{"compound": "Cd2NiTaO6", "space_group": "Fm-3m, No. 225", "method": "ML-r2SCAN+U", "incompressibility [GPa]": 180}
{"compound": "Y3Ga8", "space_group": "Immm, No. 71", "method": "ML-r²SCAN", "incompressibility [GPa]": 78}
{"compound": "ZnTi3V2N6", "space_group": "Pc, No. 7", "method": "ML-r²SCAN", "incompressibility [GPa]": 252}
{"compound": "Sr4Zr3O10", "space_group": "I4/mmm, No. 139", "method": "ML-r²SCAN", "incompressibility [GPa]": 149}
{"compound": "Zr7Sc10Te7IrRh7", "space_group": "F-43m", "method": "ML-r²SCAN", "incompressibility [GPa]": 115}
{"compound": "Y10Zr6Al3FeMo2", "space_group": "Pmmm, No. 47", "method": "ML-r²SCAN", "incompressibility [GPa]": 68}
{"compound": "Be6FeAl5", "space_group": "Cmmm, No. 65", "method": "ML-r²SCAN", "incompressibility [GPa]": 112}
{"compound": "CsIn3Ag2S6", "space_group": "R3c, No. 161", "method": "ML-r²SCAN", "incompressibility [GPa]": 56}